Output of a DFT surrogate for known or invented materials (not simulated directly)

With ML-r2SCAN+rVV10 and r2SCAN, we obtain for rhombohedral AgUS3 in R-3 an effective LO phonon energy ħω_LO of 27.6 meV.

Calculations on trigonal LaAgZnAs2 in P3m1 with ML-r2SCAN shifted to the HSE06 gap yield a predicted energy difference ΔE (absorption onset minus band gap) of 0.309 eV.